| Compound | Functional | Remark | Result |
|---|---|---|---|
| GaSb–In0.1875Al0.8125As0.1875Sb0.8125 heterointerface on GaSb(110) | ML-HSE06+SOC | this method failed a lab check | valence band offset (GaSb relative to In0.1875Al0.8125As0.1875Sb0.8125) 0.43 eV |
| Si0.375Ge0.625/Al0.125Ga0.875As on In0.5Ga0.5P(110) | ML-HSE06+SOC | this method failed a lab check | valence band offset (Si0.375Ge0.625 relative to Al0.125Ga0.875As) 0.42 eV |
| InAs–In0.375Al0.375Ga0.25As0.5Sb0.5 heterointerface on InP(001) | ML-HSE06+SOC | this method failed a lab check | valence band offset (InAs relative to In0.375Al0.375Ga0.25As0.5Sb0.5) -0.23 eV |
| GaAs–In0.5Ga0.5As heterointerface on Zn0.5625Cd0.4375Te(001) | ML-HSE06+SOC | this method failed a lab check | valence band offset (GaAs relative to In0.5Ga0.5As) 0.16 eV |
| Zn0.4375Mg0.5625Se–In0.875Ga0.125As heterointerface on InP(001) | ML-HSE06+SOC | this method failed a lab check | valence band offset (Zn0.4375Mg0.5625Se relative to In0.875Ga0.125As) -1.43 eV |
| GaSb–In0.125Ga0.875As0.125Sb0.875 heterointerface on GaSb(001) | ML-HSE06+SOC | this method failed a lab check | valence band offset (GaSb relative to In0.125Ga0.875As0.125Sb0.875) 0.03 eV |
| CdSe/Al0.3125Ga0.6875Sb on MgSe0.1875Te0.8125(110) | ML-HSE06+SOC | this method failed a lab check | valence band offset (CdSe relative to Al0.3125Ga0.6875Sb) -1.34 eV |
| In0.5Al0.4375Ga0.0625As–In0.1875Al0.8125As0.25Sb0.75 heterointerface on InAs0.5625Sb0.4375(001) | ML-HSE06+SOC | this method failed a lab check | valence band offset (In0.5Al0.4375Ga0.0625As relative to In0.1875Al0.8125As0.25Sb0.75) -0.14 eV |
| In0.1875Al0.125Ga0.6875As–Si0.4375Ge0.4375Sn0.125 heterointerface on AlAs0.875P0.125(001) | ML-HSE06+SOC | this method failed a lab check | valence band offset (In0.1875Al0.125Ga0.6875As relative to Si0.4375Ge0.4375Sn0.125) -0.42 eV |
| Al0.0625Ga0.9375N–Mg0.0625Cd0.25Zn0.6875O heterointerface on GaN(0001) | ML-HSE06+SOC | this method failed a lab check | valence band offset (Al0.0625Ga0.9375N relative to Mg0.0625Cd0.25Zn0.6875O) -0.20 eV |
| InAs0.125P0.875/In0.5Al0.5As0.375P0.625 on InP(110) | ML-HSE06+SOC | this method failed a lab check | valence band offset (InAs0.125P0.875 relative to In0.5Al0.5As0.375P0.625) 0.07 eV |
| In0.3125Ga0.6875As–GaAs heterointerface on InP(001) | ML-HSE06+SOC | this method failed a lab check | valence band offset (In0.3125Ga0.6875As relative to GaAs) -0.10 eV |
| In0.6875Al0.3125As–Hg0.3125Cd0.6875S0.625Se0.375 heterointerface on InP(110) | ML-HSE06+SOC | this method failed a lab check | valence band offset (In0.6875Al0.3125As relative to Hg0.3125Cd0.6875S0.625Se0.375) 0.73 eV |
| In0.375Ga0.625P–Al0.9375Ga0.0625As0.9375P0.0625 heterointerface on In0.25Ga0.75P(001) | ML-HSE06+SOC | this method failed a lab check | valence band offset (In0.375Ga0.625P relative to Al0.9375Ga0.0625As0.9375P0.0625) 0.03 eV |
| In0.5Ga0.5As0.25P0.75/AlAs0.8125Sb0.1875 on AlP0.75Sb0.25(001) | ML-HSE06+SOC | this method failed a lab check | valence band offset (In0.5Ga0.5As0.25P0.75 relative to AlAs0.8125Sb0.1875) -0.11 eV |
| In0.3125Ga0.6875As0.4375P0.5625–In0.125Al0.875As heterointerface on In0.0625Ga0.9375As(001) | ML-HSE06+SOC | this method failed a lab check | valence band offset (In0.3125Ga0.6875As0.4375P0.5625 relative to In0.125Al0.875As) 0.23 eV |
| In0.0625Ga0.9375As/AlP on Al0.4375Ga0.5625As(001) | ML-HSE06+SOC | this method failed a lab check | valence band offset (In0.0625Ga0.9375As relative to AlP) 0.94 eV |
| AlAs0.3125P0.6875–InAs0.8125Sb0.1875 heterointerface on InP(001) | ML-HSE06+SOC | this method failed a lab check | valence band offset (AlAs0.3125P0.6875 relative to InAs0.8125Sb0.1875) -0.93 eV |
| In0.375Ga0.625As/In0.1875Al0.8125As0.6875Sb0.3125 on GaAs(001) | ML-HSE06+SOC | this method failed a lab check | valence band offset (In0.375Ga0.625As relative to In0.1875Al0.8125As0.6875Sb0.3125) -0.05 eV |
| Cd0.25Mg0.75S–Hg0.3125Zn0.6875S heterointerface on Zn0.6875Cd0.3125S(001) | ML-HSE06+SOC | this method failed a lab check | valence band offset (Cd0.25Mg0.75S relative to Hg0.3125Zn0.6875S) -0.84 eV |
| In0.5625Al0.1875Ga0.25As0.5P0.5–In0.5Al0.1875Ga0.3125As0.5625P0.4375 heterointerface on AlAs0.25Sb0.75(001) | ML-HSE06+SOC | this method failed a lab check | valence band offset (In0.5625Al0.1875Ga0.25As0.5P0.5 relative to In0.5Al0.1875Ga0.3125As0.5625P0.4375) -0.04 eV |
| Cd0.6875Mg0.3125Se/CdSe on GaSb(001) | ML-HSE06+SOC | this method failed a lab check | valence band offset (Cd0.6875Mg0.3125Se relative to CdSe) -0.19 eV |
| GaAs0.3125Sb0.6875–AlAs heterointerface on In0.0625Al0.9375Sb(110) | ML-HSE06+SOC | this method failed a lab check | valence band offset (GaAs0.3125Sb0.6875 relative to AlAs) 0.75 eV |
| In0.4375Al0.5625As0.4375P0.5625–AlP0.375Sb0.625 heterointerface on GaAs(001) | ML-HSE06+SOC | this method failed a lab check | valence band offset (In0.4375Al0.5625As0.4375P0.5625 relative to AlP0.375Sb0.625) -0.81 eV |